Wherever a method is named below, the value is a machine-learned estimate of what it would give, not a calculation or measurement. Some random noise has been added.

At the ML-HSE06 level, the pairing energy for neutral defects (positive = bound) for the Hf_Si–Re_Ge complex in zincblende Si0.5Ge0.5 (F-43m, No. 216, long-range-ordered alloy) is 1.82 eV.
What does ML-HSE06 give for the binding energy of the complex (energy cost of separating the pair) for neutral defects of the Zn-C pair ($\mathrm{Zn_{Si}}$–$\mathrm{C_{i}}$) in zinc-blende SiGe (ordered alloy phase)? 1.4 eV.
The predicted binding energy (positive if they attract) (between neutral defects) for a Co–Pd defect pair (Co(Ge)–Pd(i)) in diamond-cubic Ge (Fd-3m, #227), using ML-HSE06, is 1.4 eV.
Checked the ML-HSE06 capture energy (drop in energy on adding one neutral interstitial to the neutral cluster) for silicon containing the Zn_i defect attached to a vacancy with two Al on neighbouring lattice sites and got 3.6 eV.
